To the reader: each result here is what a machine-learned model estimates the named functional would give, not a calculation or measurement. Some random noise has been added.

Evaluating the pairing energy (neutral pair from neutral constituents, isolated defects minus complex) for Ni on Zn's site next to Zr on Zn's site in ZnTe (F-43m) with ML-estimated DFT-HSE06 gives 1.21 eV.
Based on ML-estimated DFT-r2SCAN, the best-site segregation energy for carbon on a host lattice site at the interface between a-Sc₂O₃ and Si₃Ge (001) (remark: an idealized interface; a learned potential made the glass) is estimated at -1.38 eV.
If ML-estimated DFT-HSE06 is used for the Mo_i–Zn_Ge pair in Ge (germanium), the resulting pair binding energy for neutral defects (positive if bound) is about 1.66 eV.
Entry for a vacancy of Si next to interstitial Pd in diamond cubic Si (Fd-3m): ML-estimated DFT-HSE06 pair binding energy (neutral defects, positive = bound) = 3.3 eV.
Checked the ML-estimated DFT-HSE06 binding energy (positive if they attract) (between neutral defects) for C_i-Na_i in rhombohedral LaAlO3 (R-3c) and got 3.0 eV.
Applied to nitrogen on a host lattice site at an interface site in the La (fcc)/Ge (001) stack (remark: an idealized interface), ML-estimated DFT-r2SCAN gives the segregation energy (final minus initial energy as the dopant leaves the semiconductor interior for the best interface site) as about -5.0 eV.
In the case of a pair made of Ag at an interstitial site and Pt at an interstitial site in cubic boron arsenide (F-43m), the binding energy (isolated defects minus complex) for neutral defects from ML-estimated DFT-HSE06 is 1.87 eV.
Within the ML-estimated DFT-r2SCAN approximation, the dopant segregation energy (positive if the dopant prefers the semiconductor interior to every interface site) for one sulfur atom in an interstitial position at the buried interface of ScNiGa₂-covered Si (001) (remark: an idealized interface) takes the value -2.24 eV.
The ML-estimated DFT-HSE06 data give the binding energy (positive if they attract) (between neutral defects) for a pair made of Nb at an interstitial site and a Mn substitutional in Si-I as about 2.4 eV.
The binding energy (positive if they attract) (between neutral defects) that ML-estimated DFT-HSE06 assigns to a lanthanum–vacancy defect pair (La_W–V_S) in 2H-tungsten disulfide (P6_3/mmc, no. 194) is 1.7 eV.
Result for a vacancy with three Al on neighbouring lattice sites in diamond cubic Si (Fd-3m, no. 227) with an extra chlorine atom between lattice sites attached, ML-estimated DFT-HSE06 level, interstitial binding energy (relative to the existing neutral cluster and a distant neutral interstitial, positive if bound): about 5.1 eV.
Method: ML-estimated DFT-HSE06; property: Eb (neutral defects, energy cost of separating the pair); structure: Be incorporated on the Si sublattice adjacent to As incorporated on the N sublattice in β-Si3N4; value: 3.0 eV.
With ML-estimated DFT-r2SCAN, the bulk-to-interface transfer energy (dopant energy at the best interface site minus that in the semiconductor) for nitrogen occupying one Si site at the Y (hcp)/Si (001) interface (remark: an idealized interface) is -3.5 eV.
The ML-estimated r2SCAN+rVV10 number for the separation energy per unit area (after relaxation, impurity kept on the side that minimizes the energy) of the Ag (001)/Ta-terminated Ta₂B (001) (CuAl2 type) boundary decorated with 1.0e15 atoms/cm² of oxygen (remark: this method has passed no lab check, and failed one on pairs that react) is 0.9 J m-2.
